Mg2Ga2Se5 (space group P-3m1)
functional: ML-DD-r2SCANH with spin-orbit coupling
DD-r2SCANH minimum direct gap minus fundamental gap: 0.00 eV

Ca$_{2}$Nb$_{2}$O$_{7}$ (calcium pyroniobate) (space group No. 46)
functional: ML-DD-r2SCANH with spin-orbit coupling
DD-r2SCANH minimum direct gap minus fundamental gap: 0.15 eV

Zn$_{3}$B$_{4}$C$_{26}$N$_{6}$ (space group No. 221)
functional: ML-DD-r2SCANH with spin-orbit coupling
DD-r2SCANH minimum direct gap minus fundamental gap: 0.05 eV

Sr$_{2}$Ta$_{2}$O$_{7}$ (strontium pyrotantalate) (space group No. 8)
functional: ML-DD-r2SCANH with spin-orbit coupling
DD-r2SCANH minimum direct gap minus fundamental gap: 0.17 eV

Ba$_{2}$Ta$_{2}$O$_{7}$ (space group No. 36)
functional: ML-DD-r2SCANH with spin-orbit coupling
DD-r2SCANH minimum direct gap minus fundamental gap: 0.08 eV

Hf3WN6 (space group Ia-3)
functional: ML-DD-r2SCANH with spin-orbit coupling
DD-r2SCANH minimum direct gap minus fundamental gap: 0.03 eV

Cu$_{2}$MgGePo$_{2}$S$_{2}$ (space group No. 5)
functional: ML-DD-r2SCANH with spin-orbit coupling
DD-r2SCANH minimum direct gap minus fundamental gap: 0.02 eV

RbCsSi$_{6}$As$_{6}$ (space group No. 26)
functional: ML-DD-r2SCANH with spin-orbit coupling
DD-r2SCANH minimum direct gap minus fundamental gap: 0.03 eV

rhombohedral erbium oxyfluoride
functional: ML-DD-r2SCANH
remark: 4f levels left out
DD-r2SCANH minimum direct gap minus fundamental gap: 0.04 eV

BP$_{3}$O$_{6}$N$_{2}$ (space group No. 154)
functional: ML-DD-r2SCANH with spin-orbit coupling
DD-r2SCANH minimum direct gap minus fundamental gap: 0.11 eV

CaAg$_{2}$SiSe$_{2}$S$_{2}$ (space group No. 5)
functional: ML-DD-r2SCANH with spin-orbit coupling
DD-r2SCANH minimum direct gap minus fundamental gap: 0.41 eV

perovskite LaTmO$_{3}$
functional: ML-DD-r2SCANH
remark: 4f levels left out
DD-r2SCANH minimum direct gap minus fundamental gap: 0.02 eV

NaBiTe$_{2}$ (space group No. 166)
functional: ML-DD-r2SCANH with spin-orbit coupling
DD-r2SCANH minimum direct gap minus fundamental gap: 0.07 eV

Be2NbN3 (space group C2/c)
functional: ML-DD-r2SCANH with spin-orbit coupling
DD-r2SCANH minimum direct gap minus fundamental gap: 0.30 eV

pyrochlore scandium pyrogermanate
functional: ML-DD-r2SCANH with spin-orbit coupling
DD-r2SCANH minimum direct gap minus fundamental gap: 0.14 eV

MgZnGa4Sn2As8 (space group P-42m)
functional: ML-DD-r2SCANH with spin-orbit coupling
DD-r2SCANH minimum direct gap minus fundamental gap: 0.00 eV